non-crystalline 37.5Al2O3·25.8Sc2O3·33.3SiO2·3.3Y2O3 by ML-DFT (r2SCAN) (remark: a learned potential made the glass) -> formation energy -3.28 eV atom⁻¹
SnSc6P4 (space group I4/mmm) by ML-DFT (r2SCAN) -> room-temperature resistivity 41.6 μΩ cm